Estimates from a network trained on simulations for known or invented materials.

With ML-DFT-r2SCAN, we obtain for trigonal AlZr₁₀YLiC₈O₈ (space group #157) an enthalpy of formation of -2.05 eV atom⁻¹.
Calculations on hexagonal Y₃LiSiS₇ (space group #173) with ML-DFT-r2SCAN yield an enthalpy of formation of -1.93 eV atom⁻¹.
With ML-DFT-HSE06, we obtain for orthorhombic Nb₂SrN₄ (space group #62) an enthalpy of formation of -1.08 eV atom⁻¹.
Calculations on triclinic K₆Si₂OS₆ (space group #2) with ML-r²SCAN+rVV10 yield an enthalpy of formation of -1.56 eV atom⁻¹.